According to an ML model of a dielectric-dependent hybrid + spin-orbit coupling, the junction between AgNbO3 and Sr0.5Ca0.5TiO3 grown on LaAl0.75Ga0.25O3(001) (remark: this method failed a lab check) has an electron barrier from the first layer into the second of 0.80 eV.
According to an ML model of a dielectric-dependent hybrid + spin-orbit coupling, the junction between β-(Al0.125Ga0.875)2O3 and β-LuYO3 grown on β-AlGaO3(−201) (remark: this method failed a lab check) has an electron barrier from the first layer into the second of 1.91 eV.
According to an ML model of a dielectric-dependent hybrid + spin-orbit coupling, the junction between KNbO3 and AgNbO3 grown on CaTiO3(001) (remark: this method failed a lab check) has an electron barrier from the first layer into the second of 0.08 eV.
At the ML model of a dielectric-dependent hybrid + spin-orbit coupling level, the junction between La0.5Bi0.5Ga0.5In0.5O3 and La0.5Bi0.5ScO3 grown on KTaO3(001) (remark: this method failed a lab check) shows an electron barrier from the first layer into the second of -0.01 eV.
At the ML model of a dielectric-dependent hybrid + spin-orbit coupling level, the junction between PbSnO3 and LaAl0.5Ga0.5O3 grown on KTaO3(001) (remark: this method failed a lab check) shows an electron barrier from the first layer into the second of 1.83 eV.
At the ML model of a dielectric-dependent hybrid + spin-orbit coupling level, the junction between β-(Al0.625Ga0.375)2O3 and β-Al1.25In0.5Ga0.25O3 grown on β-AlGaO3(001) (remark: this method failed a lab check) shows an electron barrier from the first layer into the second of -0.83 eV.
At the ML model of a dielectric-dependent hybrid + spin-orbit coupling level, the junction between SrSnO3 and BaZrO3 grown on KTa0.75Nb0.25O3(001) (remark: this method failed a lab check) shows an electron barrier from the first layer into the second of 1.15 eV.
According to an ML model of a dielectric-dependent hybrid + spin-orbit coupling, the junction between YAl0.25Lu0.75O3 and La0.5Y0.5Ga0.25Sc0.75O3 grown on SrSn0.5Ti0.5O3(001) (remark: this method failed a lab check) has an electron barrier from the first layer into the second of -0.26 eV.
At the ML model of a dielectric-dependent hybrid + spin-orbit coupling level, the junction between AgSbO3 and KNbO3 grown on K0.5Ag0.5TaO3(001) (remark: this method failed a lab check) shows an electron barrier from the first layer into the second of 1.41 eV.
According to an ML model of a dielectric-dependent hybrid + spin-orbit coupling, Ba0.5Ca0.5ZrO3/La0.5Bi0.5In0.5Y0.5O3 on PbSnO3(001) (remark: this method failed a lab check) has an electron barrier from the first layer into the second of -0.20 eV.
At the ML model of a dielectric-dependent hybrid + spin-orbit coupling level, the junction between CaHfO3 and Ca0.5Pb0.5TiO3 grown on CaZr0.75Ti0.25O3(001) (remark: this method failed a lab check) shows an electron barrier from the first layer into the second of -2.63 eV.
At the ML model of a dielectric-dependent hybrid + spin-orbit coupling level, Ba0.5Sr0.5TiO3/Ba0.5Ca0.5Zr0.25Hf0.75O3 on LaAl0.75Lu0.25O3(001) (remark: this method failed a lab check) shows an electron barrier from the first layer into the second of 1.85 eV.
According to an ML model of a dielectric-dependent hybrid + spin-orbit coupling, the junction between β-(Al0.375Ga0.625)2O3 and β-Al0.25In0.5Ga1.25O3 grown on β-Al0.5Ga1.5O3(001) (remark: this method failed a lab check) has an electron barrier from the first layer into the second of -0.90 eV.
According to an ML model of a dielectric-dependent hybrid + spin-orbit coupling, the junction between LaIn0.5Y0.5O3 and SrHfO3 grown on YScO3(001) (remark: this method failed a lab check) has an electron barrier from the first layer into the second of -0.55 eV.
At the ML model of a dielectric-dependent hybrid + spin-orbit coupling level, the junction between Ba0.5Pb0.5ZrO3 and SrSnO3 grown on SrZrO3(001) (remark: this method failed a lab check) shows an electron barrier from the first layer into the second of -1.32 eV.
According to an ML model of a dielectric-dependent hybrid + spin-orbit coupling, the junction between β-Al0.75In0.5Ga0.75O3 and β-(Al0.75In0.25)2O3 grown on β-Al0.5Ga1.5O3(001) (remark: this method failed a lab check) has an electron barrier from the first layer into the second of 0.80 eV.
According to an ML model of a dielectric-dependent hybrid + spin-orbit coupling, the junction between NaSbO3 and LaScO3 grown on KTaO3(001) (remark: this method failed a lab check) has an electron barrier from the first layer into the second of 3.92 eV.
At the ML model of a dielectric-dependent hybrid + spin-orbit coupling level, La0.5Bi0.5Al0.75Sc0.25O3/KNbO3 on GdScO3(001) (remark: this method failed a lab check) shows an electron barrier from the first layer into the second of -1.65 eV.
At the ML model of a dielectric-dependent hybrid + spin-orbit coupling level, Ba0.5Pb0.5Sn0.5Ti0.5O3/KNbO3 on KTa0.5Nb0.5O3(001) (remark: this method failed a lab check) shows an electron barrier from the first layer into the second of -1.50 eV.
At the ML model of a dielectric-dependent hybrid + spin-orbit coupling level, the junction between Sr0.5Pb0.5SnO3 and CaZr0.75Hf0.25O3 grown on Ca0.5Pb0.5Zr0.5Ge0.5O3(001) (remark: this method failed a lab check) shows an electron barrier from the first layer into the second of 1.97 eV.
According to an ML model of a dielectric-dependent hybrid + spin-orbit coupling, the junction between PbTiO3 and BaTiO3 grown on KTaO3(001) (remark: this method failed a lab check) has an electron barrier from the first layer into the second of -0.05 eV.
According to an ML model of a dielectric-dependent hybrid + spin-orbit coupling, Ba0.5Pb0.5SnO3/KNbO3 on Sr0.5Pb0.5Hf0.5Sn0.5O3(001) (remark: this method failed a lab check) has an electron barrier from the first layer into the second of -0.17 eV.
According to an ML model of a dielectric-dependent hybrid + spin-orbit coupling, the junction between KTaO3 and PbSnO3 grown on BiIn0.75Lu0.25O3(001) (remark: this method failed a lab check) has an electron barrier from the first layer into the second of -0.16 eV.
According to an ML model of a dielectric-dependent hybrid + spin-orbit coupling, KNbO3/SrZr0.75Hf0.25O3 on SrSnO3(001) (remark: this method failed a lab check) has an electron barrier from the first layer into the second of 2.63 eV.
According to an ML model of a dielectric-dependent hybrid + spin-orbit coupling, the junction between Ba0.5Pb0.5HfO3 and BaTiO3 grown on BaHf0.25Ti0.75O3(001) (remark: this method failed a lab check) has an electron barrier from the first layer into the second of -1.10 eV.
According to an ML model of a dielectric-dependent hybrid + spin-orbit coupling, the junction between Ba0.5Pb0.5SnO3 and SrZr0.75Hf0.25O3 grown on SrZrO3(001) (remark: this method failed a lab check) has an electron barrier from the first layer into the second of 2.58 eV.
According to an ML model of a dielectric-dependent hybrid + spin-orbit coupling, the junction between β-Al0.5In0.25Ga1.25O3 and β-(Al0.75In0.25)2O3 grown on β-Al1.25Ga0.75O3(001) (remark: this method failed a lab check) has an electron barrier from the first layer into the second of 0.60 eV.
According to an ML model of a dielectric-dependent hybrid + spin-orbit coupling, the junction between AgNbO3 and NaNb0.75Sb0.25O3 grown on Ca0.5Pb0.5HfO3(001) (remark: this method failed a lab check) has an electron barrier from the first layer into the second of 0.25 eV.
At the ML model of a dielectric-dependent hybrid + spin-orbit coupling level, the junction between KNbO3 and AgSbO3 grown on SrTiO3(001) (remark: this method failed a lab check) shows an electron barrier from the first layer into the second of -1.40 eV.
At the ML model of a dielectric-dependent hybrid + spin-orbit coupling level, β-In0.5Ga1.5O3/β-Al0.25Ga1.75O3 on β-Ga2O3(010) (remark: this method failed a lab check) shows an electron barrier from the first layer into the second of 0.75 eV.
At the ML model of a dielectric-dependent hybrid + spin-orbit coupling level, the junction between SrHfO3 and LaScO3 grown on LaLu0.75Y0.25O3(001) (remark: this method failed a lab check) shows an electron barrier from the first layer into the second of 0.16 eV.
At the ML model of a dielectric-dependent hybrid + spin-orbit coupling level, the junction between KTa0.5Sb0.5O3 and Ba0.5Pb0.5Sn0.25Ti0.75O3 grown on LaAlO3(001) (remark: this method failed a lab check) shows an electron barrier from the first layer into the second of -1.39 eV.